Machine-learning estimates, not calculations

orthorhombic disilicon dinitride oxide, migration of the S interstitial, q = +2 by surrogate r²SCAN → migration barrier 1.01 eV
indium phosphide, B_In–Ga_P center by estimated HSE06 → pair binding energy ((B_In–Ga_P)^+ from B_In^0 + Ga_P^+, > 0 is attractive) 0.77 eV